Estimates from a network trained on simulations (not simulated directly)

Within ML-r2SCAN+rVV10, amorphous Al37Mo29B18Si16 oxide (remark: a learned potential made the glass) is found to have an energy of formation ΔEf of -2.7 eV atom⁻¹.